Neural-network predictions for real and hypothetical materials.

At the ML-r2SCAN+rVV10 level, amorphous indium-antimony-selenium (6 at.% In, 40 at.% Sb and 54 at.% Se) (remark: a learned potential made the glass) shows a mean coordination of 2.8. According to ML-r2SCAN+rVV10, amorphous hafnium-zirconium alloy (53 at.% Hf and 47 at.% Zr, mass density 1.715 g cm⁻³) (remark: a learned potential made the glass; the potential biases the coordination) has a mean coordination of 9.4. According to ML-DFT (r2SCAN), amorphous nickel-niobium-cobalt alloy (64 at.% Ni, 29 at.% Nb and 7 at.% Co) (remark: a learned potential made the glass) has a mean coordination of 12.1. According to ML-r2SCAN+rVV10, amorphous As44Te40Se16 (remark: a learned potential made the glass) has a mean coordination of 2.5. According to ML-r2SCAN+rVV10, amorphous silver-potassium-tellurium-selenium (31 at.% Ag, 24 at.% K, 35 at.% Te and 10 at.% Se) (remark: a learned potential made the glass) has a mean coordination of 5.1. According to ML-r2SCAN+rVV10, amorphous hafnium-germanium-sulfur (50 at.% Hf, 8 at.% Ge and 42 at.% S) (remark: a learned potential made the glass) has a mean coordination of 8.5. According to ML-r2SCAN+rVV10, amorphous copper-tungsten-carbon-nitrogen (22 at.% Cu, 22 at.% W, 49 at.% C and 7 at.% N, mass density 2.681 g cm⁻³) (remark: a learned potential made the glass; the potential biases the coordination) has a mean coordination of 4.8. At the ML-r2SCAN+rVV10 level, amorphous germanium-tellurium-selenium (24 at.% Ge, 62 at.% Te and 14 at.% Se) (remark: a learned potential made the glass) shows a mean coordination of 2.5. At the ML-r2SCAN+rVV10 level, amorphous tantalum-hydrogen (72 at.% Ta and 28 at.% H, mass density 2.253 g cm⁻³) (remark: a learned potential made the glass; the potential biases the coordination) shows a mean coordination of 8.1. At the ML-r2SCAN+rVV10 level, amorphous Sb13Se61S26 (remark: a learned potential made the glass) shows a mean coordination of 2.2. At the ML-DFT (r2SCAN) level, amorphous copper-tungsten-zirconium alloy (65 at.% Cu, 25 at.% W and 10 at.% Zr) (remark: a learned potential made the glass) shows a mean coordination of 12.3. According to ML-DFT (r2SCAN), amorphous scandium-gold-nickel-boron alloy (73 at.% Sc, 16 at.% Au, 4 at.% Ni and 7 at.% B) (remark: a learned potential made the glass) has a mean coordination of 11.6. At the ML-r2SCAN+rVV10 level, amorphous magnesium-tellurium-selenium (21 at.% Mg, 26 at.% Te and 53 at.% Se) (remark: a learned potential made the glass) shows a mean coordination of 3.1. According to ML-r2SCAN+rVV10, amorphous potassium-tellurium-selenium (5 at.% K, 28 at.% Te and 67 at.% Se) (remark: a learned potential made the glass) has a mean coordination of 2.2. At the ML-r2SCAN+rVV10 level, amorphous aluminum-sulfur (26 at.% Al and 74 at.% S) (remark: a learned potential made the glass) shows a mean coordination of 3.2. According to ML-r2SCAN+rVV10, amorphous P85H7O5Te3 at 2.341 g/cm³ (remark: a learned potential made the glass; the potential biases the coordination) has a mean coordination of 3.4.